Rough figures, taken from calculations and perturbed at random

| Crystal | Space group | System | Method | Remark | Result |
|---|---|---|---|---|---|
| HfO2 | Pca21 | Si_Hf-Zr_Hf complex | approximate HSE06 | - | E(+1/0) − E_VBM 1.19 eV |
| α-Al2O3 | - | C at a site normally held by Al and the V_Al defect on neighbouring sites | approximate HSE06 | C_Al–v_Al(-3) may not be converged; C_Al–v_Al(-4) may not be converged | thermodynamic -3/-4 level above the valence band 6.59 eV |